Estimated by a model fitted to DFT

With ML-r2SCAN+rVV10, we obtain for the tetragonal Y₂BiO₂(103)/cubic Li₂Te(111) interface (remark: this method failed a lab check: work of separation) a work of separation of 0.7 J m-2. With ML-r2SCAN+rVV10, we obtain for Zn(0001) on Y2SiO5(001) (X2 oxyorthosilicate structure) (remark: this method failed a lab check: a work of adhesion's change between two substrates) a work of separation of 0.8 J m-2. With ML-r2SCAN+rVV10, we obtain for Pm-3m ScAl3(100) on I4/mcm Ta2Ni(101) a work of separation of 4.2 J m-2. Calculations on the trigonal SiTe₂(0001)/tetragonal FePt(100) interface with ML-r2SCAN+rVV10 yield a work of separation of 2.2 J m-2. With ML-r2SCAN+rVV10, we obtain for the cubic MgAu(110)/tetragonal Ti₄O₅(001) interface a work of separation of 1.4 J m-2. Calculations on the cubic CoSi(111)/hexagonal Ta₄AlC₃(0001) interface with ML-r2SCAN+rVV10 yield a work of separation of 5 J m-2. With ML-r2SCAN+rVV10, we obtain for the hexagonal Nb₃Te₄(101̄0)/MAX-phase Ti₂AlN(0001) interface a work of separation of 2.3 J m-2. Calculations on the tetragonal BAsO₄(100)/orthorhombic RuGa₂(010) interface with ML-r2SCAN+rVV10 yield a work of separation of 0.6 J m-2. With ML-r2SCAN+rVV10, we obtain for the L12 VIr₃(111)/β-Ta₂N(0001) interface a work of separation of 6.2 J m-2. With ML-r2SCAN+rVV10, we obtain for the cubic ErSb(100)/tetragonal Ni₃P(110) interface a work of separation of 1.9 J m-2. Calculations on Pm-3m SmRh(110) on P63/mmc MnBi(10-10) with ML-r2SCAN+rVV10 yield a work of separation of 1.9 J m-2. With ML-r2SCAN+rVV10, we obtain for the cubic Ge(110)/orthorhombic BiInO₃(100) interface a work of separation of 1.5 J m-2.